# Values estimated by a neural network

| Compound | Symmetry | Case | Method | Remark | Result |
|---|---|---|---|---|---|
| amorphous 62ZnO-14.6In2O3-21.1SnO2-2.3Al2O3 (mol%) | - | - | ML-DFT-r2SCAN | a learned potential made the glass | total dielectric constant (electronic + ionic) 14.4 |
| AlSiSb6Pd3Pt8 | P1 | - | ML-DFT-PBEsol | - | shear modulus of elasticity 40.9 GPa |
| GaAl4N5 | I-4 | interstitial Al, in the growth that favours it most | ML-r2SCAN with HSE06 band edges | further charges may be stable | formation energy (EF = Eg/2) 6.23 eV |
| LiNi2B2(111) | P4/mbm | - | ML-DFT-r2SCAN | - | electron work function 4.28 eV |
| Ga2Sr3Al5Ge | P-6m2 | - | ML-DFT-r2SCAN | - | shear modulus of elasticity 33.1 GPa |
| Tm3Ni2Ge4 | Pnma | - | ML-DFT-r2SCAN | - | ħω_p 2.35 eV |
| SrPd4Mg(21-31) | P-6m2 | - | ML-DFT-PBEsol | - | surface energy per unit area 1.35 J m-2 |
| Zr5Pb3 on a c-BN(110) substrate | - | - | ML-r2SCAN with HSE06 band edges | this method failed a lab check | electron Schottky barrier 2.90 eV |
| BiGaO3/KNbO3 interface, strained to SrTiO3 (001) | - | - | an ML model of a dielectric-dependent hybrid with spin–orbit coupling | this method failed a lab check | valence-band offset (BiGaO3 minus KNbO3) 0.84 eV |
| O4H12AlN | P21/c | - | ML-r2SCAN+rVV10 | - | electron effective mass m* 0.61 m_e |
| bilayer TaRhTe4 | - | - | ML-r2SCAN+rVV10 | this method failed a lab check | energy per unit area required to separate the layers 0.356 J m-2 |
| Co(0001)/BiOCl(001) (matlockite type) interface | - | - | ML-r2SCAN+rVV10 with HSE06 band edges | - | electron Schottky barrier -0.11 eV |
| Ag2CuS2 | Immm | - | ML-r2SCAN+U | - | ħω_p 3.23 eV |
| Ti6RuBi2 | P-62m | (20-21) surface | ML-DFT-r2SCAN | - | electron work function 3.88 eV |
| Pnma NdScO3(001) on I-42d CuInS2(110) | - | - | ML-r2SCAN+rVV10 with HSE06 band edges | 4f levels left out | valence-band offset (NdScO3 minus CuInS2) -1.84 eV |
| hexagonal WC(10-10)/rhombohedral Bi4Te3(01-15) | - | - | ML-r2SCAN+rVV10 with HSE06 band edges | this method failed a lab check | electron Schottky barrier 0.07 eV |